# ML estimates (not first-principles results)

crystal  space group  case  theory  remark  result
a-Hf-Ge-Al-Zr-O (cation ratio Hf:Ge:Al:Zr = 35:28:27:10)  -  -  ML-r2SCAN  a learned potential made the glass  static dielectric constant ε$_0$ 13.1
SrPdRuO$_6$  P4mm  -  ML-r2SCAN  -  E$_f$ -1.23 eV per atom
tetragonal BiOBr (001) contacted by bcc K (100)  -  -  ML-r2SCAN+rVV10 with HSE06 band edges  this method failed a lab check  Φ$_{Bn}$ -0.56 eV
(010) C$_{12}$H$_9$FN$_2$O surface  Cc  -  ML-r2SCAN  -  ionisation energy 5.46 eV
(110) RhAl surface  Pm$\bar{3}$m  -  an ML model of the study of adsorption in HSE06 (starting from r2SCAN's structures)  -  HSE06 ΔE$_{ads}$(S) -1.40 eV
MoIr on AlGaAs2(001)  -  -  ML-r2SCAN  -  interfacial energy σ 1.27 J/m²
C18H14O4Se3  P21  -  ML-r2SCAN+rVV10  -  electron effective mass m* 6.7 m₀
Y$_5$Ti$_4$Co$_6$  Fd$\bar{3}$m  -  ML-PBEsol  -  ρ(300 K) 133 micro-ohm cm
ordered In$_{0.8}$Ga$_{0.2}$Pb  P$\bar{6}$m2  -  ML-r2SCAN  -  shear modulus μ 6.2 GPa
Gd$_2$HgO$_4$  P$\bar{3}$m1  gadolinium-on-mercury antisite  ML-DD-RSH-CAM  further charges may be stable  E(0/+) - E$_{VBM}$ 3.81 eV
BaCa(SeO4)2  R-3  -  ML-r2SCAN  without LO-TO splitting  top zone-centre optical mode 899 1/cm
Pt in Rh at 800 K  -  -  ML-r2SCAN  -  Gibbs free energy of grain boundary segregation -0.22 eV
Al2(CN2)3  R-3c  Ac on N's site  ML-HSE06  further charges may be stable  E(−/0) - E$_{VBM}$ 3.43 eV
a-Al-La-Si-O (cation ratio Al:La:Si = 47:45:8)  -  -  ML-r2SCAN  a learned potential made the glass  predicted bandgap energy with band tails included 4.17 eV
NSbNiS3  P212121  S vacancy  ML-r2SCAN with HSE06 band edges  further charges may be stable  E(−/0) - E$_{VBM}$ 1.21 eV
ErCo(CN)$_6$  P6$_3$/mmc  neutral nitrogen vacancy, nitrogen-rich environment  ML-r2SCAN  -  formation energy E$_f$ 3.44 eV
amorphous SiO$_2$/HfO$_2$ gate stack with 50% Tc–50% Mo oxide dipole layer  -  -  ML-r2SCAN  a learned potential made the glass; this method failed a lab check; the HfO2 is largely crystalline  ΔV$_T$ -0.224 V
BaHgS$_2$  C222$_1$  -  ML-r2SCAN and r2SCAN+rVV10  -  static dielectric constant ε$_0$ 13.6
CaY$_{18}$Te$_{15}$Ir$_3$  C2/m  -  ML-r2SCAN  without LO-TO splitting  top zone-centre optical mode 207 1/cm
In$_{0.5}$Al$_{0.125}$Ga$_{0.375}$As/In$_{0.0625}$Al$_{0.75}$Ga$_{0.1875}$As heterojunction, pseudomorphic on InP(001)  -  -  ML-HSE06 + SOC  this method failed a lab check  VBO (first layer relative to the second layer) 0.19 eV
Be$_6$Ga$_{11}$Rh$_2$  R$\bar{3}$m  -  ML-r2SCAN  -  E$_f$ -0.13 eV per atom
LaAl$_x$Sc$_{1-x}$O$_3$ (x = 0.5)/PbSnO$_3$ heterojunction, pseudomorphic on LaSc$_{0.25}$In$_{0.75}$O$_3$(001)  -  -  an ML model of a dielectric-dependent hybrid + SOC  this method failed a lab check  CBO (second layer relative to the first layer) -2.56 eV
Ba2Sr4O9  P1  -  ML-r2SCAN  -  E$_f$ -2.38 eV per atom
cubic C (110)/rhombohedral RbNdS$_2$ (10$\bar{1}$4) heterointerface  -  -  ML-r2SCAN+rVV10 with HSE06 band edges  4f levels left out  VBO (film relative to the substrate) 0.18 eV
Sr$_2$Zn$_2$O$_2$SeS  P3m1  chlorine atom occupying a sulfur lattice site, growth conditions most conducive to defect formation  ML-r2SCAN with HSE06 band edges  further charges may be stable  energy of defect formation with the Fermi level at the gap centre 0.34 eV
ordered Y$_7$Si$_{0.5}$Sn$_{0.5}$S$_5$  Cm  -  ML-r2SCAN  -  incompressibility 84 GPa
Rb$_2$Si$_3$RuBr$_{10}$F$_8$  Pnma  -  an ML model of an optimally tuned hybrid with spin-orbit coupling  -  predicted bandgap 4.07 eV
a-Zr$_{25.6}$Y$_{10.8}$Ge$_{2.3}$O$_{39.8}$N$_{21.4}$  -  -  ML-r2SCAN with HSE06's shift  a learned potential made the glass; this method failed a lab check  predicted optical gap E$_{opt}$ from Tauc extrapolation 3.36 eV
KNpF$_4$  Cmmm  -  an ML model of an optimally tuned hybrid with spin-orbit coupling  -  predicted bandgap 5.77 eV
monolayer ZrS3 on CoSi2(111)  -  -  ML-r2SCAN+rVV10 with HSE06 band edges  this method failed a lab check  Φ$_{Bn}$ 0.39 eV
ZnCuAsO4  P-1  -  ML-r2SCAN  -  electronic part of the relative permittivity (ε$_{el}$) 4.14
Ca$_2$Bi  I4/mmm  -  ML-r2SCAN  -  ε$_{elec}$ from r2SCAN 11.9